## trigonal BaGeP₂SeO₇ (P3̄m1)
ML-r2SCAN meta-GGA results
effective mass of electrons: 0.60 m₀

## LiBiTeS (R3m)
ML-r2SCAN meta-GGA results
effective mass of electrons: 0.267 m₀

## cubic Na₇TlCl₈ (sodium thallium chloride) (Fm3̄m)
ML-r2SCAN+rVV10 results
effective mass of electrons: 0.93 m₀

## monoclinic BaGa₂PuI₈ (barium gallium plutonium iodide) (Cc)
ML-r2SCAN+rVV10 results
effective mass of electrons: 17.9 m₀

## CsNbWO5F2 (Pmn21)
ML-r2SCAN+rVV10 results
effective mass of electrons: 0.96 m₀

## tetragonal Ag₂MnSiS₄ (I4̄2m)
ML-HSE06+SOC results
effective mass of electrons: 0.39 m₀

## tetragonal Ca₃V₂H₄Si₂O₈ (I4₁/acd)
ML-r2SCAN meta-GGA results
effective mass of electrons: 11.1 m₀

## tetragonal TlLi₃SnO₄ (thallium lithium tin oxide) (I4₁/a)
ML-r2SCAN meta-GGA results
effective mass of electrons: 0.96 m₀